Surrogate-model predictions

We ran ML-estimated HSE06 on C on O's site next to Na on Hf's site in monoclinic HfO2 in P21/c and found that its association energy (positive = bound) for C_O²⁺ + Na_Hf³⁻ ⇌ (C_O–Na_Hf)⁻ is 2.51 eV.

When Ag on Si's site next to Bi on Si's site in diamond cubic Si in Fd-3m is calculated with surrogate HSE06, the association energy (positive = bound) for Ag_Si⁻ + Bi_Si⁺ ⇌ (Ag_Si–Bi_Si)⁰ is 0.84 eV.

When the O-Cl pair (Oᵢ–Cl_N) in aluminum nitride is calculated with ML-predicted HSE06, the association energy (positive = bound) for EF = Ev + Eg/2 is 2.21 eV.

When Na on Al's site next to interstitial Cu in α-Al2O3 in R-3c is calculated with surrogate HSE06, the association energy (positive = bound) for neutral defects is 9.99 eV.

When Ag on C's site next to Be on Si's site in 3C-SiC in F-43m is calculated with ML-predicted HSE06, the association energy (positive = bound) for neutral defects is 3.85 eV.